A fitted model's guesses for materials that may not exist

According to ML-r²SCAN, LiMnAl2 (#225) has a reflectance (650 nm) of 48.4 %.

At the ML-r²SCAN level, Sr4Ca5La (#26) shows a reflectance (650 nm) of 69.2 %.

At the ML-r²SCAN level, V2Fe3Pd3 (#47) shows a reflectance (650 nm) of 63.1 %.

At the ML-r²SCAN level, Hf5Ti14Mn3Zn6 (#109) shows a reflectance (650 nm) of 56.6 %.

At the ML-r²SCAN level, LaZn2Si2 (I4/mmm) shows a reflectance (650 nm) of 57.6 %.

At the ML-r²SCAN level, Nb2Mo3Ge (#166) shows a reflectance (650 nm) of 60.8 %.

At the ML-r²SCAN level, CoS (#194) shows a reflectance (650 nm) of 54.3 %.

At the ML-r²SCAN level, YCu2Al (Fm-3m) shows a reflectance (650 nm) of 55.1 %.

At the ML-r²SCAN level, Hf4Ge2SbAs (#8) shows a reflectance (650 nm) of 47.7 %.

According to ML-r²SCAN, CaPd5Si3 (#63) has a reflectance (650 nm) of 58.7 %.

According to ML-r²SCAN, Th2Ni2AgSe (#160) has a reflectance (650 nm) of 48.5 %.

At the ML-r²SCAN level, CaGaSiBi (#129) shows a reflectance (650 nm) of 58.3 %.